Machine-learning estimates, not calculations

compound & space group & system & functional & migration barrier [eV] \\
\hline
rhombohedral lanthanum aluminate (LaAlO₃) & #167 & Sn diffusing interstitially, rhombohedral, +4 charge state & ML-hybrid DFT (HSE06) & 1.96 \\
hexagonal gallium nitride (GaN) & #186 & Cr diffusing interstitially, wurtzite, +2 charge state & ML-estimated DFT (r2SCAN) & 1.46 \\
hexagonal aluminum nitride (AlN) & #186 & O diffusing interstitially, wurtzite, +2 charge state & estimated hybrid DFT (HSE06) & 2.39 \\
cubic germanium (Ge) & #227 & vacancy-assisted diffusion of substitutional Sn on Ge sites, diamond-cubic, +1 charge state & ML-predicted DFT (r2SCAN) & 1.14 \\
ZnTe & F-43m & Y migration by the vacancy mechanism, zinc-blende, on Zn's site, paired with a vacancy of Zn, charge -1 & estimated hybrid DFT (HSE06) & 1.55 \\
cubic indium oxide (In₂O₃) & #206 & Ge diffusing interstitially, bixbyite, +2 charge state & ML-hybrid DFT (HSE06) & 1.38 \\
tetragonal zirconia (ZrO₂) & #137 & Ru diffusing interstitially, tetragonal, neutral & ML-predicted hybrid DFT (HSE06) & 1.89 \\
cubic silicon carbide (SiC) & #216 & P diffusing interstitially, 3C, -1 charge state & ML-DFT (r2SCAN) & 1.7 \\